A neutral vanadium vacancy defect in Ba5V4S15 [P-3m1] (V-rich growth conditions) was studied in ML-DFT-r2SCAN, where its formation energy equals 4.87 eV.
A neutral Al vacancy in Ti6NiAl3 [P21/m] (Al-rich) was studied in ML-DFT-r2SCAN, where its formation energy equals 2.78 eV.
Within ML-DFT-r2SCAN, a neutral Ca vacancy defect in HgCaF4 [Cmc21] (Ca-rich growth conditions) is found to have a formation energy of 12.45 eV.
Within ML-r2SCAN+rVV10, a neutral Se vacancy in Ag2HgSiSSe3 [Cm] (Se-rich) is found to have a formation energy of 1.59 eV.
A neutral O vacancy defect in ZrSnO4 [P2/c] (O-rich growth conditions) was studied in ML-DFT-r2SCAN, where its formation energy equals 4.61 eV.
A neutral O vacancy defect in Ca2Bi2O5 [P21/c] (O-rich growth conditions) was studied in ML-DFT-r2SCAN, where its formation energy equals 3.47 eV.
A neutral Ni vacancy in Ni3Y [Pm-3m] (Ni-rich) was studied in ML-DFT-r2SCAN, where its formation energy equals 0.54 eV.
A neutral N vacancy defect in Mg2SnSiN4 [Pmn21] (N-rich growth conditions) was studied in ML-DFT-r2SCAN, where its formation energy equals 3.18 eV.